Properties predicted by machine learning for materials that may not exist:

[ML-r2SCAN+rVV10] orthorhombic cesium niobium iodide (Cs₃NbI₇) (No. 36): electron band mass = 2.70 m₀
[ML-r2SCAN with HSE06 band edges] orthorhombic magnesium aluminum hafnium oxide (Mg₂Al₂Hf₂O₉) (No. 60), Al antisite on the Hf site (Al_Hf), under the most favorable growth conditions for the defect (remark: further charges may be stable): formation energy (EF = Eg/2) = 0.63 eV
[ML-r2SCAN with HSE06 band edges] BaCuSF (P4/nmm), Zr on Cu's site, in the growth that favours it most (remark: further charges may be stable): formation energy (EF = Eg/2) = 4.75 eV
[an ML model of a dielectric-dependent hybrid+SOC] interface of PbZr₀.₂₅Ge₀.₇₅O₃ with KTa₀.₅Sb₀.₅O₃, (001) orientation, at the in-plane lattice constant of BiInO₃ (remark: this method failed a lab check): ΔEv (first layer relative to the second layer) = 0.94 eV
[ML-r2SCAN meta-GGA] cubic gadolinium rhodium antimonide (GdRh₂Sb) (No. 225), (110) facet: H adsorption energy (r2SCAN) = -0.65 eV
[ML-r2SCAN+rVV10] rhombohedral niobium chromium telluride (NbCrTe₂) (No. 166): bare plasma frequency ωpl = 2.40 eV
[ML-r2SCAN+U] trigonal PrAl₃(BO₃)₄ (No. 152): K0 = 196 GPa
[ML-r2SCAN with HSE06 band edges] TiPt₃/Si(110) interface, with O segregated at the interface (remark: this method failed a lab check): Ec − EF at the interface = 0.65 eV
[ML-r2SCAN meta-GGA] CrPt deposited on SiO₂ (remark: a learned potential made the glass; this method failed a lab check): effective work function of the metal on the dielectric = 4.50 eV
[ML-r2SCAN+rVV10] tetragonal lanthanum selenide (LaSe₂) (No. 129): shear modulus of elasticity = 37.9 GPa
[ML-r2SCAN meta-GGA] TaSi deposited on ZrO₂ (remark: a learned potential made the glass): unrelaxed work of adhesion = 1.97 J/m²
[ML-r2SCAN+rVV10] ZnGeTe (P21/m), neutral Te vacancy, Te-rich: defect formation enthalpy ΔHf = 2.72 eV
[ML-r2SCAN meta-GGA] Na7LiY2InAu2 (Pmmm): K0 = 20.0 GPa
[ML-r2SCAN with HSE06 band edges] monoclinic calcium bismuth oxide (CaBi₂O₄) (No. 12), Sm replacing Ca (Sm_Ca) (remark: further charges may be stable; 4f levels left out): charge-state transition level (+/0) referenced to the VBM = 2.98 eV
[ML-r2SCAN+rVV10 with HSE06 band edges] interface between Pt₃Sn(111) and baddeleyite-structured HfO₂(111): Ec − EF at the interface = 2.32 eV
[ML-r2SCAN meta-GGA] tetragonal calcium cobalt germanide (CaCo₂Ge₂) (No. 139): formation energy per atom = -0.40 eV/atom
[ML-r2SCAN meta-GGA] monoclinic Ca₂GeO₂S₂ (No. 12), (001) facet, from the bulk band edges: ionization energy = 5.09 eV
[ML-r2SCAN meta-GGA] orthorhombic strontium magnesium oxide (SrMg₂O₃) (No. 71), (001) facet: surface formation energy = 1.11 J/m²
[ML-r2SCAN meta-GGA] tetragonal MgZr₁₂Pd₂Pt₃Rh₆ (No. 139): shear modulus of elasticity = 33.7 GPa
[ML-r2SCAN meta-GGA] triclinic Mg₁₅Cd₈ZnTe₈S₁₆ (No. 1), (110) facet: surface formation energy = 0.44 J/m²
[ML-r2SCAN+rVV10] triclinic Sn(NH₃)F₄ (No. 2) (remark: without LO-TO splitting): ω_max(Γ) = 3674 cm^-1
[ML-r2SCAN meta-GGA] orthorhombic tantalum oxide (Ta₂O₅) (No. 20): shear modulus of elasticity = 70 GPa
[ML-r2SCAN+U] rhombohedral sodium cobalt chloride (Na₆CoCl₈) (No. 166): hole effective mass = 5.6 m₀
[ML-HSE06+SOC] interface of GaAs₀.₆₈₇₅P₀.₃₁₂₅ with AlAs₀.₈₇₅Sb₀.₁₂₅, (110) orientation, at the in-plane lattice constant of GaAs (remark: this method failed a lab check): ΔEc (second layer relative to the first layer) = -0.10 eV
[ML-HSE06 hybrid DFT] orthorhombic Hf₂Se₃O (No. 31): estimated electronic band gap = 1.53 eV
[ML-r2SCAN+rVV10] a-Si₀.₄₃Y₀.₂₇Zr₀.₂₁B₀.₀₉O₁.₈₂ (remark: a learned potential made the glass): formation energy = -3.32 eV/atom
[an ML model of the study of adsorption in HSE06 (starting from r2SCAN's structures)] LiSbF6 (P42/mcm), (102) surface: HSE06 adsorption energy of CO = -0.28 eV
[ML-r2SCAN meta-GGA] tetragonal Na₄ScTa₆Co₂Ge₁₃ (No. 139): estimated electronic band gap = 0.00 eV
[ML-r2SCAN+rVV10] tetragonal barium ruthenium iridium phosphide (BaRuIrP) (No. 129): bare plasma frequency ωpl = 3.46 eV
[ML-r2SCAN meta-GGA] Rb2Mg4Ga3Au3 (P4/nmm), (102) surface: surface formation energy = 0.53 J/m²
[ML-r2SCAN+rVV10] 1L-GeSe/ZrSiTe interface: rigid work of separation = 0.33 J/m²
[ML-HSE06 hybrid DFT] monoclinic strontium indium niobium oxide (Sr₂InNbO₆) (No. 14), Pr replacing Sr (Pr_Sr) (remark: further charges may be stable; 4f levels left out): charge-state transition level (+/0) referenced to the VBM = 4.49 eV